Read every value below as a machine-learned estimate of what the stated method would give, not as a calculation or measurement. Some random noise has been added.

The ML-predicted HSE06 data give the total vacancy-dopant binding energy for a single PMgV defect in germanium (remark: all defects neutral) as 3.25 eV.
The value we adopt for the ML-predicted HSE06 defect-defect binding energy of a pair of adjacent defects in Si (Fd-3m) comprising an interstitial C atom and one Br atom in place of a host Si atom (remark: all defects neutral) is about 1.7 eV.
In this work, the incremental binding energy (separate cluster and interstitial minus the combined complex, all neutral) for germanium containing interstitial Pt attached to the Mg3V cluster at the ML-predicted HSE06 level is about 2.0 eV.
Checked the ML-predicted HSE06 binding energy (cost of moving the two defects far apart, all species neutral) for the Si vacancy and one Al atom in place of a host Si atom in adjacent positions in the SiGe (F-43m) lattice and got 0.9 eV.
In the ML-predicted HSE06 description of substitutional Se adjacent to a single H interstitial in germanium, the neutral-pair binding energy (positive when the pair is more stable than its separate neutral parts) is about 1.4 eV.
Evaluating the defect-defect binding energy for silicon with B occupying one Si site sitting right next to Ca on a host lattice site (remark: all defects neutral) with ML-predicted HSE06 gives 1.2 eV.
The ML-predicted HSE06 prediction for the trap binding energy (last interstitial only, all species neutral, positive if trapped) of a complex of one vacancy and four Zn on adjoining lattice sites in Si with a single B interstitial attached is 2.5 eV.
ML-predicted HSE06 | interstitial W and a single Hf interstitial on neighbouring sites in germanium | neutral complex binding energy | about 1.5 eV
ML-predicted HSE06 pair binding strength (energy by which the neutral pair lies below its separate neutral constituents) for Ge (Fd-3m) with Ag on a host lattice site sitting right next to Pt occupying one Ge site: -0.2 eV.
Next is substitutional H on the Si site paired with O at an interstitial site at nearest-neighbour distance in SiGe, where ML-predicted HSE06 puts the neutral complex binding energy at about 1.5 eV.
We consider the Ge_Si substitutional defect with an extra Cr atom between lattice sites as its nearest neighbour in silicon, for which the ML-predicted HSE06 neutral-pair binding energy (positive when the pair is more stable than its separate neutral parts) is -0.1 eV.
Result for Bi occupying one Si site immediately neighbouring Cr at an interstitial site in SiGe, ordered as zinc blende (the real alloy is random), ML-predicted HSE06 level, binding energy (energy released when two neutral defects form a neutral pair): -0.34 eV.
What does ML-predicted HSE06 give for the binding energy (energy released when two neutral defects form a neutral pair) of the nearest-neighbour pair of a single O interstitial and a substitutional Br atom in silicon? 1.4 eV.
The ML-predicted HSE06 binding energy for the first-neighbour pair formed by the Nb_Si substitutional defect and Sn on the Si sublattice in Si (Fd-3m) (remark: all defects neutral) is 0.88 eV.
Applied to a cluster of four Bi substituted next to a vacancy in silicon, ML-predicted HSE06 gives the total binding energy (fully separated minus clustered, neutral charge states throughout) as 7.1 eV.
